Surrogate-model predictions

| compound | theory | remark | result |
|---|---|---|---|
| P63/mmc VP(10-10) on Fm-3m Pb(111) | surrogate r2SCAN+rVV10 | - | work of interfacial separation 1.17 J/m2 |
| Ti2AlN(0001) (P63/mmc) covered by NbN(10-10) (P-6m2) | surrogate r2SCAN+rVV10 | - | work of interfacial separation 4.97 J/m2 |
| TiO2(100) (P42/mnm) covered by AlNbO4(20-1) (C2/m) | surrogate r2SCAN+rVV10 | - | work of interfacial separation 0.67 J/m2 |
| YPtSb(100) (F-43m) covered by K2UO4(001) (I4/mmm) | surrogate r2SCAN+rVV10 | - | work of interfacial separation 0.42 J/m2 |
| CdSe(110) (F-43m) covered by Na3OCl(110) (Pm-3m) | surrogate r2SCAN+rVV10 | - | work of interfacial separation 0.98 J/m2 |
| SrS(100) (Fm-3m) covered by SrTe(100) (Fm-3m) | surrogate r2SCAN+rVV10 | - | work of interfacial separation 0.34 J/m2 |
| HoTl(100) (Pm-3m) covered by TiSi2(111) (Fddd) | surrogate r2SCAN+rVV10 | - | work of interfacial separation 2.94 J/m2 |
| I4/mmm Pt2Si(100) on Pnma PtSi(011) | surrogate r2SCAN+rVV10 | - | work of interfacial separation 2.58 J/m2 |
| I41/amd Sn(100) on F-43m YPtSb(110) | surrogate r2SCAN+rVV10 | this method failed a lab check: work of separation | work of interfacial separation 1.38 J/m2 |
| Ni2B(211) (I4/mcm) covered by Pm(0001) (P63/mmc) | surrogate r2SCAN+rVV10 | - | work of interfacial separation 3.72 J/m2 |
| AlPO4(0001) (P3121) covered by TiSi2(010) (Fddd) | surrogate r2SCAN+rVV10 | this method failed a lab check: work of separation | work of interfacial separation 1.37 J/m2 |
| ZnCN2(110) (I-42d) covered by Mg(0001) (P63/mmc) | surrogate r2SCAN+rVV10 | this method failed a lab check: work of separation | work of interfacial separation 0.59 J/m2 |
| VTc(110) (Pm-3m) covered by WB(112) (I41/amd) | surrogate r2SCAN+rVV10 | - | work of interfacial separation 5.65 J/m2 |
| CuAu(101) on ReO3(110) (rhenium trioxide structure) | surrogate r2SCAN+rVV10 | this method has passed no lab check, and failed one on pairs that react | work of separation (WoS) 0.56 J/m2 |
| Ru2Si(010) (Pnma) covered by PrB6(111) (Pm-3m) | surrogate r2SCAN+rVV10 | - | work of interfacial separation 2.84 J/m2 |
| Pnma MoGe2(100) on P-3m1 La2O3(0001) | surrogate r2SCAN+rVV10 | this method failed a lab check: work of separation | work of interfacial separation 0.98 J/m2 |